* triclinic CoAs2Te2O10 [P-1, no. 2]: ML-r2SCAN+U density 6.01 g/cm³
* monoclinic Tl2CdSnTe4 [Pm, no. 6]: ML-r2SCAN+rVV10 density 6.95 g/cm³
* tetragonal Rh2ReGa [I4/mmm, no. 139]: ML-r²SCAN density 13.9 g/cm³
* rhombohedral CrSbO3 [R-3, no. 148]: ML-r2SCAN+U density 5.18 g/cm³
* rhombohedral CsRbTcF6 [R3, no. 146]: ML-r²SCAN density 4.02 g/cm³
* triclinic PtNb6Te8 [P1, no. 1]: ML-r2SCAN+rVV10 density 8.01 g/cm³
* trigonal RbMnAsF6 [P312, no. 149]: ML-r2SCAN+U+rVV10 density 3.40 g/cm³
* triclinic Mn3ZrO5 [P-1, no. 2]: ML-r2SCAN+U density 5.13 g/cm³